Properties predicted by machine learning for materials that may not exist.

ML-DFT-r2SCAN predicts that MgAu₂Ga₄ (C2/m) has a R(650 nm) of 72 %.
ML-DFT-r2SCAN gives Cu3GeBi (Imma) an optical absorption per unit volume of a small spherical particle in water between 700 and 1350 nm of 3.7 μm²/μm³.
ML-DFT-r2SCAN gives ScPd₂Zn₃ (P6/mmm) a stiffness coefficient c12 of 93 GPa.
ML-r2SCAN+rVV10 predicts that cubic MgAg(100) on top of tetragonal Ba₂ZrO₄(001) has a smallest cross-interface atomic separation of 2.0 Å.
ML-DFT-r2SCAN gives BaMg₁₁Ti (C2/m) a Poisson's ratio σ of 0.22.
ML-DFT-PBEsol gives NH4CaBr3 (R-3) a predicted minimum direct band gap of 4.5 eV.
ML-r2SCAN+U shifted to the HSE06 gap gives WP₂Te₂Se₁₀ (Pm) a predicted absorption onset energy minus bandgap of 0.17 eV.
ML-r2SCAN with HSE06 band edges gives interstitial Al in LiAlS2 (I-42d) (in the growth that favours it most) (remark: further charges may be stable) a defect formation energy at the valence band maximum (q = -1) of 8.0 eV.
ML-r2SCAN shifted to the HSE06 gap predicts that K₂SiNiO₆ (P4/n) has an optical birefringence (λ → ∞) of 0.22.
ML-r2SCAN+rVV10 predicts that BeCdGe₂As₄ (I4̄) (for T = 300 K) has a median heat-carrier MFP of 208 nm.
ML-DFT-r2SCAN predicts that Sc₅Ru₄Ge (P4/mmm) has a daylight transmission at 10 nm thickness of 30 %.
ML-r2SCAN+rVV10 predicts that A15 W(100) on top of cubic BaSe(100) has an interface dipole barrier of 2.6 eV.
ML-r2SCAN+rVV10 predicts that cubic GeTe(100) on top of cubic CsPbCl₃(100) has a smallest cross-interface atomic separation of 3.0 Å.
ML-DFT-r2SCAN gives TbDyAlGa (P2/m) a ρ of 7.5 g/cm³.
ML-r2SCAN+rVV10 gives SbSe2 (P21) an A^U of 1.7.
ML-r2SCAN + SOC predicts that K₂AgAuS₂ (C2/m) has a conduction-band spin-splitting constant α of 0.000 eV Å.
ML-r2SCAN+rVV10 gives orthorhombic GaO₂H(100) on top of hexagonal Mg(101̄0) a smallest cross-interface atomic separation of 1.9 Å.
ML-DFT-r2SCAN predicts that Sc₈SiSe₄Ba₃ (R3̄m) has a shear sound velocity of 2.6 km/s.
ML-r2SCAN+rVV10 predicts that Cu3AgSb4S8 (P2/m) (at 300 K) has a frequency below which phonons contribute 50% of κL of 27 cm-1.
ML-DFT-r2SCAN gives In₃Ga₄P₄Rh₃ (C222) a wavelength of the dip in R(λ) of 576 nm.
ML-DFT-r2SCAN predicts that Re3Rh (Cmcm) has a minimum reflectance of the dip of 57 %.
ML-r2SCAN+U gives Ca₇Si₁₄Ni₈SeO₄₆ (C2/c) a ρ of 3.8 g/cm³.
ML-DFT-r2SCAN gives Nb₆NiFe₂ (P6̄2m) a speed of sound (longitudinal) of 5.6 km/s.
ML-DFT-r2SCAN predicts that Zr6Sc3Ti12In3Ge2B3 (P4/mmm) has a vibrational Helmholtz energy A_vib at 50 K of 39 meV atom⁻¹.